Estimates for ideal, clean interfaces

compound  functional  remark  result
La(111)/Al-terminated Ta2AlC(0001) stack  surrogate r²SCAN+rVV10  this method has passed no lab check, and failed one on pairs that react  work of interfacial separation per unit area 2.54 J m⁻²
P4mm BaTiO3(210) on R-3m TlBiTe2(0001)  surrogate r²SCAN+rVV10  -  interface separation energy 0.52 J m⁻²
Fm-3m Co2MnGa(110) on Pnma Ir2Si(100)  surrogate r²SCAN+rVV10  -  interface separation energy 4.11 J m⁻²
Pm-3m SrMg(111) on P6/mmm YCu5(0001)  surrogate r²SCAN+rVV10  -  interface separation energy 2.21 J m⁻²
Cmc21 SrBi2Ta2O9(110) on Pm-3m RbAu(110)  surrogate r²SCAN+rVV10  -  interface separation energy 0.93 J m⁻²
orthorhombic V3B4(110) on cubic KBr(100)  surrogate r²SCAN+rVV10  this method failed a lab check: work of separation  interface separation energy 0.43 J m⁻²
I-42d ZnCN2(110) on P-3m1 Nd2O3(0001)  surrogate r²SCAN+rVV10  -  interface separation energy 1 J m⁻²
Ti(0001) on Ta2C(0001) (anti-CdI2 structure)  surrogate r²SCAN+rVV10  this method has passed no lab check, and failed one on pairs that react  work of interfacial separation per unit area 5.1 J m⁻²
cubic RuSi(100) on cubic Li2AgSb(100)  surrogate r²SCAN+rVV10  -  interface separation energy 2.24 J m⁻²
Fm-3m Pb(100) on P6/mmm TiB2(10-12)  surrogate r²SCAN+rVV10  -  interface separation energy 2.04 J m⁻²
fcc Ni(111) on rhombohedral NiS(11-20)  surrogate r²SCAN+rVV10  -  interface separation energy 2.64 J m⁻²
cubic RuGe(100) on orthorhombic BiInO3(100)  surrogate r²SCAN+rVV10  -  interface separation energy 1.18 J m⁻²